C₁₄H₁₁CsO₄ in C2/c was studied in ML-hybrid DFT (HSE06), where its clamped-ion dielectric permittivity ε(∞) equals 2.73.
SrLaFeVO₆ in P1 was studied in ML-hybrid DFT (HSE06), where its clamped-ion dielectric permittivity ε(∞) equals 5.30.
RbCl in Fm3̄m was studied in ML-r2SCAN and r2SCAN+rVV10, where its clamped-ion dielectric permittivity ε(∞) equals 2.26.
Within ML-r2SCAN and r2SCAN+rVV10, Hf₃Ni₄As₄ in I4̄2m is found to have a clamped-ion dielectric permittivity ε(∞) of 16.7.
Cd₃ZnSe₄ in P4̄3m was studied in ML-DFT (r2SCAN), where its optical dielectric constant calculated with r2SCAN equals 6.52.
Mg₂TeS in P4/n was studied in ML-DFT (r2SCAN), where its clamped-ion dielectric permittivity ε(∞) equals 4.23.
Cs₄KUAl₂ReO₁₂ in P1̄ was studied in ML-hybrid DFT (HSE06), where its clamped-ion dielectric permittivity ε(∞) equals 2.80.
Within ML-DFT (r2SCAN), MgBeSi₂N₄ in I4̄ is found to have an optical dielectric constant calculated with r2SCAN of 4.28.
Within ML-hybrid DFT (HSE06), Sr₂InAsSe₅ in P2₁ is found to have a clamped-ion dielectric permittivity ε(∞) of 6.79.
Ag₂SiS₃ in C2/c was studied in ML-DFT (r2SCAN), where its optical dielectric constant calculated with r2SCAN equals 6.37.
Within ML-hybrid DFT (HSE06), YFe₃(PO₄)₃ in Imma is found to have a clamped-ion dielectric permittivity ε(∞) of 3.22.
Li13Nb4N10Br3 in Fm-3m was studied in ML-hybrid DFT (HSE06), where its clamped-ion dielectric permittivity ε(∞) equals 4.74.
Within ML-hybrid DFT (HSE06), CsK₂MgCl₁₃ in P2₁2₁2₁ is found to have a clamped-ion dielectric permittivity ε(∞) of 2.83.
Within ML-HSE06+D3, CuGe2BP4 in I-42m is found to have a clamped-ion dielectric permittivity ε(∞) of 12.0.
CsNdZnTe₃ in Cmcm was studied in ML-DFT (r2SCAN), where its clamped-ion dielectric permittivity ε(∞) equals 6.06.
Fr₂Cs₃Li₃Ce₃Br₂₀ in P3̄1c was studied in ML-DFT (r2SCAN), where its optical dielectric constant calculated with r2SCAN equals 3.27.
Within ML-hybrid DFT (HSE06), MgCoAlO4 in Imma is found to have a clamped-ion dielectric permittivity ε(∞) of 3.77.
Within ML-DFT (r2SCAN), AgMn(SeO₄)₂ in P1̄ is found to have a clamped-ion dielectric permittivity ε(∞) of 3.99.
Within ML-DFT (r2SCAN), Y2Si2O5Se2 in I4/mmm is found to have a clamped-ion dielectric permittivity ε(∞) of 4.32.
RbCr₃Se₅ in C2/m was studied in ML-hybrid DFT (HSE06), where its clamped-ion dielectric permittivity ε(∞) equals 8.7.
Si₂B₂O₇ in Pmn2₁ was studied in ML-hybrid DFT (HSE06), where its clamped-ion dielectric permittivity ε(∞) equals 2.51.
Within ML-r2SCAN and r2SCAN+rVV10, Mg₂TeSe in P3m1 is found to have a clamped-ion dielectric permittivity ε(∞) of 4.66.
Ba₄Nb₂Cd₂Se₉S₃ in P1̄ was studied in ML-r2SCAN+U and HSE06, where its clamped-ion dielectric permittivity ε(∞) equals 5.98.
Within ML-DFT (r2SCAN), CsRbTeSe in P3m1 is found to have a clamped-ion dielectric permittivity ε(∞) of 3.74.